AlAsO4 (P3121), N on O's site; ML-r²SCAN with HSE06 band edges (remark: further charges may be stable); transition level ε(0/-1) measured from the VBM 3.71 eV
Cu2GaBS4 (I-4), Be on B's site; ML-r²SCAN with HSE06 band edges (remark: further charges may be stable); transition level ε(0/-1) measured from the VBM 0.19 eV
Y4C7 (P21/c, No. 14), aluminum at the carbon position; ML-DD-RSH-CAM (remark: further charges may be stable); transition level ε(0/-1) measured from the VBM 0.21 eV
GaInS3 (Cc, No. 9), sulfur-site vacancy; ML-HSE06 hybrid DFT (remark: further charges may be stable); transition level ε(0/-1) measured from the VBM 2.44 eV
C10H18N2O7Zn (P-1, No. 2), oxygen-site vacancy; ML-r²SCAN with HSE06 band edges (remark: further charges may be stable); transition level ε(0/-1) measured from the VBM 4.78 eV
Na2SiTeO6 (R3), Te on Na's site; ML-DD-RSH-CAM (remark: further charges may be stable); transition level ε(0/-1) measured from the VBM 6.03 eV
Ga2BaGe2S8 (P21/c, No. 14), interstitial sulfur; ML-HSE06 hybrid DFT (remark: further charges may be stable); transition level ε(0/-1) measured from the VBM 2.54 eV
ScSr3As3 (Cmce, No. 64), nitrogen at the arsenic position; ML-r²SCAN+rVV10 with HSE06 band edges (remark: further charges may be stable); transition level ε(0/-1) measured from the VBM 1.87 eV
SrF2 (Pnma), Li on Sr's site; ML-r²SCAN with HSE06 band edges (remark: further charges may be stable); transition level ε(0/-1) measured from the VBM 2.36 eV
BeGeN2 (Pna21), Li on Be's site; ML-DD-RSH-CAM (remark: further charges may be stable); transition level ε(0/-1) measured from the VBM 1.04 eV
ZnCdTe2 (P-4m2, No. 115), iridium at the cadmium position; ML-HSE06 hybrid DFT (remark: further charges may be stable); transition level ε(0/-1) measured from the VBM 1.23 eV
Ge6As4P12Se13 (F-43m, No. 216), selenium-on-arsenic antisite defect; ML-r²SCAN+rVV10 with HSE06 band edges (remark: further charges may be stable); transition level ε(0/-1) measured from the VBM 0.88 eV
BaAs2 (Pc), Te on As's site; ML-r²SCAN+rVV10 with HSE06 band edges (remark: further charges may be stable); transition level ε(0/-1) measured from the VBM 0.62 eV
AlBe2CuS4 (I-42m, No. 121), sulfur-site vacancy; ML-HSE06 hybrid DFT (remark: further charges may be stable); transition level ε(0/-1) measured from the VBM 2.72 eV
BeGe2Si3As2 (P-4m2), C on As's site; ML-HSE06 hybrid DFT (remark: further charges may be stable); transition level ε(0/-1) measured from the VBM 0.05 eV
RaAg2GeS4 (P3121), Ag on Ra's site; ML-DD-RSH-CAM (remark: further charges may be stable); transition level ε(0/-1) measured from the VBM 0.50 eV